A fitted model's guesses for possibly hypothetical materials:

ML-r2SCAN+rVV10 gives Nb (110)/InSb (100) (remark: this method failed a lab check) a work of interfacial separation of 2.55 J m⁻².
ML-r2SCAN+rVV10 gives RuAl (110)/Al₅C₃N (0001) (remark: this method failed a lab check) a work of interfacial separation of 1.89 J m⁻².
ML-r2SCAN+rVV10 predicts that LaS (100)/cubic ZnS (100), lattice match 2 (remark: this method failed a lab check) has a work of interfacial separation of 1.23 J m⁻².
ML-r2SCAN+rVV10 predicts that Hf₂N₂S (0001)/CuInO₂ (011̄2) (remark: this method failed a lab check) has a work of interfacial separation of 1.41 J m⁻².
ML-r2SCAN+rVV10 gives TaAs₂ (201̄)/Ho (0001) (remark: this method failed a lab check) a work of interfacial separation of 3.47 J m⁻².
ML-r2SCAN+rVV10 gives Al (111)/monoclinic ZrO₂ (110) (remark: this method failed a lab check) a work of interfacial separation of 1.13 J m⁻².
ML-r2SCAN+rVV10 predicts that In (101)/RbCl (100) (remark: this method failed a lab check) has a work of interfacial separation of 0.25 J m⁻².
ML-r2SCAN+rVV10 gives Ge₄As₂Te₇ (0001)/SiC₂N₄ (100) (remark: this method failed a lab check) a work of interfacial separation of 0.40 J m⁻².
ML-r2SCAN+rVV10 predicts that Ti₃AlC₂ (0001)/Dy (0001) (remark: this method failed a lab check) has a work of interfacial separation of 3.09 J m⁻².
ML-r2SCAN+rVV10 gives Fm-3m Ir(110) on P42/mnm ZnF2(100), fit 4 (remark: this method failed a lab check) a work of interfacial separation of 1.01 J m⁻².
ML-r2SCAN+rVV10 predicts that Hf (0001)/CaUO₄ (011̄2) (remark: this method failed a lab check) has a work of interfacial separation of 3.24 J m⁻².
ML-r2SCAN+rVV10 gives orthorhombic BaTiO₃ (010)/GaP (100) (remark: this method failed a lab check) a work of interfacial separation of 1.20 J m⁻².